Surrogate-model predictions

| Compound | Symmetry | System | Functional | Migration barrier [eV] |
|---|---|---|---|---|
| ZnSe | F-43m | C migration by the vacancy mechanism, zinc-blende, on Se's site, paired with a vacancy of Se, charge +2 | surrogate HSE06 | 1.77 |
| 3C-SiC | F4̄3m | vacancy-assisted diffusion of substitutional Sr on C sites, q=+2 | surrogate r2SCAN | 5.35 |
| monoclinic HfO₂ | P2₁/c | Cr diffusing interstitially, q=+2 | ML-estimated r2SCAN | 3.02 |